film of crystalline GaAlC2 on a-HfO2, interfacial oxygen 2 nm⁻² by ML-r2SCAN meta-GGA (remark: a learned potential made the glass; this method failed a lab check) -> effective work function 3.72 eV